According to ML-r2SCAN, LiScTe$_{2}$ (P3m1, trigonal) (temperature: 300) has a κ$_{L}$ (avg., isotopically pure, 300 K, r2SCAN-BTE) of 5.0 W m⁻¹ K⁻¹.
At the ML-r2SCAN level, Ca$_{2}$Ge$_{4}$Ni$_{5}$Zr (I4/mmm, tetragonal) shows a plasma energy of 3.67 eV.
According to ML-r2SCAN+rVV10, P4/mmm MnPd(001) on F-43m GaAs(111)A, fit 2 (remark: this method failed a lab check) has a W$_{sep}$ of 2.09 J m-2.
At the ML-r2SCAN level, Co$_{6}$GaPt$_{2}$Re$_{15}$Zn (Pm, monoclinic) shows a room-temperature resistivity of 67 μΩ cm.
At the ML-r2SCAN level, Cu2ZnO4 (I41/amd) (at 300 K) shows a lattice thermal conductivity without isotope scattering of 26.2 W m⁻¹ K⁻¹.
According to ML-r2SCAN, Li4Ca3Ge2N6 (C2/m) (remark: without LO-TO splitting) has a maximum zone-center phonon frequency (no LO-TO splitting) of 751 cm^-1.
At the ML-r2SCAN level, YPt$_{3}$ on top of GaSb(110) shows an interfacial energy σ of 0.07 J m-2.
At the ML-r2SCAN level, the (001) surface of Al$_{3}$As$_{2}$CuTe$_{2}$ (P$\bar{4}$m2, tetragonal) shows an ionisation energy of 5.22 eV.
At the ML model of a dielectric-dependent hybrid+SOC level, the interface of Sr$_{x}$Ca$_{1-x}$SnO$_{3}$ (x = 0.5) with KTa$_{x}$Nb$_{1-x}$O$_{3}$ (x = 0.75) grown on SrTiO$_{3}$(001) (remark: this method failed a lab check) shows a VBM of Sr$_{0.5}$Ca$_{0.5}$SnO$_{3}$ relative to KTa$_{0.75}$Nb$_{0.25}$O$_{3}$ of -0.47 eV.
According to ML-r2SCAN with HSE06 band edges, Ni$_{3}$Sn$_{4}$ on top of AlSb(001) (remark: this method failed a lab check) has an electron barrier height of 0.98 eV.
At the ML-r2SCAN+rVV10 with HSE06 band edges level, the cubic SnTe(100)/hexagonal MoSe$_{2}$(0001) heterointerface shows a VBM of SnTe relative to MoSe$_{2}$ of 1.06 eV.
According to ML-r2SCAN, Ti6IrN (P-1) has a predicted band gap of 0.00 eV.
According to ML-HSE06, H$_{9}$NaNiO$_{10}$Si$_{2}$ (P$\bar{1}$, triclinic) has an electronic part of the relative permittivity (ε$_{el}$) of 2.44.
According to ML-r2SCAN, the (10$\bar{1}$7) surface of GaMgRu$_{2}$Sc$_{4}$ (R$\bar{3}$m, rhombohedral) has a work function Φ of 3.46 eV.
According to ML-r2SCAN, a neutral missing Sb atom (VSb) in SbSe (P$\bar{6}$m2, hexagonal) (Sb-rich) has an energy of formation of -0.15 eV.
According to ML-r2SCAN+rVV10, C$_{8}$H$_{6}$N$_{6}$NiZn (C2/c, monoclinic) has a compression modulus of 19.4 GPa.